Rough figures, taken from calculations and perturbed at random.

The approximate r2SCAN number for the metastable transition level above valence band (+1/0) of interstitial F adjacent to interstitial F (F_i–F_i) in 4H-SiC (P63mc) is about -0.34 eV.
Using approximate r2SCAN+rVV10 with HSE06 band edges, we find that the valence offset (film less substrate) for Sb2S3(100) (Pnma) on top of InSb(110) (F-43m) is -0.88 eV.
Entry for β-Al0.5Ga1.5O3/β-Al0.75In0.5Ga0.75O3 on β-Ga2O3(−201): approximate dielectric-dependent hybrid with spin–orbit coupling electron barrier from the first layer into the second = about -0.36 eV.
Property: migration barrier (in all three dimensions); system: Au-vacancy-assisted migration of Au-site Mg in fcc Au (Fm-3m); approximate r2SCAN value: 0.04 eV.
The approximate HSE06 prediction for the migration barrier (within the (0 0 1) plane) of interstitial Cr (Cr_i) diffusion in tetragonal SnO (P4/nmm, neutral, unpaired electrons: 2) (remark: At the lowest form or the saddle a carrier is only weakly bound, and spreads over much of the supercell; If the spin changes on the way, to 4 unpaired electrons, the barrier in r2SCAN in the smaller cell could be as low as 1.52 eV) is about 1.95 eV.
The upper bound on the migration barrier (in all three dimensions) for Y migration by the vacancy mechanism in TiO2 (I41/amd, anatase, on Ti's site, paired with a vacancy of Ti, charge -5) (remark: The guest and the vacancy have formal charges of one sign, so they may repel, and be kept together only by the definition), according to approximate r2SCAN, is 2.5 eV.
The approximate r2SCAN functional places the vacancy formation energy for Ru-vacancy-assisted migration of Ru-site Re in hcp Ru (P63/mmc) at 2.62 eV.
